Estimates for ideal, clean interfaces

{"formula": "cubic NdB6(111)/rhombohedral InF3(01-12)", "xc": "ML-estimated r²SCAN+rVV10", "remark": "this method failed a lab check: work of separation", "interfacial work of separation [J m-2]": 1.06}
{"formula": "zinc-blende BN(111)B/rhombohedral TlSbTe2(0001)", "xc": "ML-estimated r²SCAN+rVV10", "interfacial work of separation [J m-2]": 0.48}
{"formula": "P6/mmm ZrB2(10-11) on F-43m InSb(111)A", "xc": "ML-estimated r²SCAN+rVV10", "remark": "this method failed a lab check: work of separation", "interfacial work of separation [J m-2]": 1.72}
{"formula": "Cc Cu2SiSe3(010) on Pa-3 SrN2O6(110)", "xc": "ML-estimated r²SCAN+rVV10", "interfacial work of separation [J m-2]": 0.24}
{"formula": "orthorhombic Ti3B4(001)/α-V3S(101)", "xc": "ML-estimated r²SCAN+rVV10", "interfacial work of separation [J m-2]": 4.07}
{"formula": "tetragonal TiAl3(101)/orthorhombic SrV2O6(001)", "xc": "ML-estimated r²SCAN+rVV10", "remark": "this method failed a lab check: work of separation", "interfacial work of separation [J m-2]": 2.03}
{"formula": "cubic RuS2(100)/orthorhombic Bi2MoO6(100)", "xc": "ML-estimated r²SCAN+rVV10", "interfacial work of separation [J m-2]": 0.81}
{"formula": "Cmcm CrB(010) on Cmcm VB(010)", "xc": "ML-estimated r²SCAN+rVV10", "interfacial work of separation [J m-2]": 8.48}
{"formula": "tetragonal FePt(101)/orthorhombic NiGe(001)", "xc": "ML-estimated r²SCAN+rVV10", "interfacial work of separation [J m-2]": 2.67}
{"formula": "orthorhombic IrGe(001)/orthorhombic Pd3Te2(010)", "xc": "ML-estimated r²SCAN+rVV10", "interfacial work of separation [J m-2]": 2.09}
{"formula": "F-43m SiC(110) on P63/mmc MoTe2(0001)", "xc": "ML-estimated r²SCAN+rVV10", "interfacial work of separation [J m-2]": 0.5}
{"formula": "β-Co(111)/trigonal BaZnO2(10-10)", "xc": "ML-estimated r²SCAN+rVV10", "remark": "this method failed a lab check: work of separation", "interfacial work of separation [J m-2]": 1.65}